These calculated values have been blurred a little, so none is exact

[approximate HSE06] silicon, gold at a silicon site paired with an iron atom at an interstitial site: E(0/-1) − E_VBM = 0.62 eV
[approximate HSE06] monoclinic HfO2, Sr on Hf's site next to W on Hf's site: binding energy (positive if they attract) (Sr_Hf(-2) + W_Hf(+1) → Sr_Hf–W_Hf(-1)) = 0.57 eV
[approximate HSE06] zinc-blende InP, N-on-P substitution in the first coordination shell of the Sn_In substitutional defect: binding energy of the pair in charge state +1 = 0.1 eV
[approximate HSE06] wurtzite ZnO, substitutional F on the O sublattice next to N on the O site: defect-pair binding energy for F_O(+1) + N_O(-1) → F_O–N_O(0) = 0.78 eV
[approximate HSE06] cubic BN, S-on-N substitution immediately neighbouring substitutional Si on the B site: equilibrium binding energy at mid-gap = -2.34 eV
[approximate HSE06] rutile SnO2, F atom occupying an O site next to F on the O site: binding energy for E_F pinned at the valence band's top = -0.05 eV
[approximate r2SCAN] HfZrO4, In on interstitial sites with charge +1, ordered ferroelectric: kinetic barrier to long-range diffusion (along [1 0 0]) = 1.45 eV
[approximate HSE06] β-Si3N4, nearest-neighbor pair of a H atom at an interstitial site and a H interstitial: complex binding energy for total charge 0 = 3.12 eV
[approximate HSE06] 4H-SiC, Ga_Si substitution paired with an O atom occupying a C site: charge-conserving binding energy for Ga_Si(-1) + O_C(0) → Ga_Si–O_C(-1) = 0.6 eV
[approximate HSE06] rhombohedral LaAlO3 (R-3c), Hf at a site normally held by Al directly beside a vacancy left by a missing La atom: charge-conserving binding energy for Hf_Al(+1) + v_La(-2) → Hf_Al–v_La(-1) = 0.24 eV
[approximate r2SCAN] GaN, Br in interstitial configuration [-1], wurtzite: migration energy (in all three dimensions) = 1.67 eV
[approximate r2SCAN] zinc-blende ZnSe, interstitial Cr atoms carrying total charge +1, unpaired electrons: 5: kinetic barrier to long-range diffusion (in all three dimensions) = 0.6 eV